According to ML-DFT (r2SCAN), non-crystalline Ge0.77Sr0.23O1.77 (remark: a learned potential made the glass) has a per-atom formation energy of -2.3 eV atom⁻¹.
At the ML-r2SCAN with HSE06 band edges level, BeCu on SiGe(001) (remark: this method failed a lab check) shows a φBn of 0.7 eV.
At the ML-DD-RSH-CAM level, Al_Zn in Rh10Co2Zn3S19 in Fd-3m (remark: further charges may be stable) shows a transition level ε(+1/0) measured from the VBM of 1.4 eV.
At the ML-DFT (r2SCAN) level, CrBiO4Cl in Pm shows an estimated band gap of 2.3 eV.
At the ML-r2SCAN+rVV10 level, Cu2P4N2H4SBr2 in P-1 shows a mh of 4 m_0.
At the ML-r2SCAN with HSE06 band edges level, H_i in Cr2PtO8 in C2/m (remark: further charges may be stable) shows a transition level ε(+1/0) measured from the VBM of 1.5 eV.
According to ML-DFT (r2SCAN), CaY13Ti2Sb6 in C2 has a bulk modulus B of 60 GPa.
According to ML-HSEsol, CsSn3As3 in Pnma has a ΔEf of -0.3 eV atom⁻¹.
According to an ML model of the study of adsorption in HSE06 (starting from r2SCAN's structures), a (110)-oriented surface of In7ZnPd6Co2 in Fd-3m has a CO adsorption energy (HSE06) of -1.4 eV.
At the ML-DFT (r2SCAN) level, Zn8Au3Mg3 in Immm shows a ΔEf of -0.2 eV atom⁻¹.
At the ML-DFT (r2SCAN) level, ZnNb3C in Cmcm shows a ħω_p of 3.2 eV.
At the ML-r2SCAN+rVV10 level, Fm-3m Al(100) on R-3 CaSnO3(01-12), fit 2 (remark: this method failed a lab check) shows an interfacial work of separation of 1.7 J/m^2.
According to ML-DFT (r2SCAN), HgK7IO2F10 in P1 has a mh of 32 m_0.
At the ML-r2SCAN with HSE06 band edges level, Zr_La in Ag5LaCa2Te6 in C2/m (in the growth that favours it most) (remark: further charges may be stable) shows an energy of defect formation with the Fermi level at the gap centre of 1.2 eV.
According to ML-r2SCAN+rVV10, GdHClF in R-3m has a bulk modulus B of 40 GPa.
At the ML-DFT (r2SCAN) level, a (100)-oriented surface of AlAg3In3 in C2/m shows a WF of 4.2 eV.
At the ML-r2SCAN+U level, Cr2NiCaO8 in R-3 (at 300 K) shows an isotopically pure lattice thermal conductivity of 2.2 W/mK.
At the ML-DFT (r2SCAN) level, BaAu/amorphous HfSiO4 (remark: a learned potential made the glass; this method failed a lab check) shows an effective gate work function φm,eff of 3.6 eV.
According to ML-DFT (r2SCAN), Ba2SrHf2AlZn4Ag in I-4m2 has an estimated band gap of 0.0 eV.
According to ML-r2SCAN+U, InAgSi2O6 in C2/c has a ΔEf of -2.4 eV atom⁻¹.
According to ML-hybrid DFT (HSE06), AgFeCeRb5I6Br5 in Fm-3m has an estimated band gap of 3.1 eV.
At the ML-DFT (r2SCAN) level, Al3Ta2TiHf in P-6m2 shows a ΔEf of -0.4 eV atom⁻¹.
According to an ML model of a dielectric-dependent hybrid+SOC, the β-Al0.25In0.25Ga1.5O3/β-(Al0.75In0.25)2O3 heterojunction, (−201) orientation, at the in-plane lattice constant of β-Ga2O3 (remark: this method failed a lab check) has a conduction band offset (second layer relative to the first layer) of 0.9 eV.
At the ML-hybrid DFT (HSE06) level, SrI2O6 in P21 shows an optical permittivity ε_opt of 3.2.
According to ML-r2SCAN+rVV10, PaTe2 in P-3m1 has a ħω_p of 1.3 eV.
At the ML-r2SCAN+rVV10 level, non-crystalline La0.63In0.19Zn0.18O1.41 (remark: a learned potential made the glass) shows an energy of formation ΔEf of -3.0 eV atom⁻¹.
At the ML-hybrid DFT (HSE06) level, Co vacancy in SrCoSbO5 in P21/c (remark: further charges may be stable) shows a transition level ε(+1/0) measured from the VBM of 1.0 eV.
According to ML-r2SCAN with HSE06's shift, amorphous Bi55Nb45 oxide (remark: a learned potential made the glass; this method failed a lab check) has an estimated Tauc optical gap of 3.7 eV.
At the ML-hybrid DFT (HSE06) level, Be4CuLi in F-43m shows an estimated band gap of 0.0 eV.
According to ML-r2SCAN+D3, non-crystalline As26Mg11Te63 (remark: a learned potential made the glass) has an estimated bandgap energy with band tails omitted of 1.1 eV.
According to ML-hybrid DFT (HSE06), F_O in columbite Nb2MgO6 (remark: further charges may be stable) has a transition level ε(+1/0) measured from the VBM of 4.0 eV.
According to ML-r2SCAN+rVV10, non-crystalline Al0.64Lu0.36O1.5 (remark: a learned potential made the glass) has an energy of formation ΔEf of -3.4 eV atom⁻¹.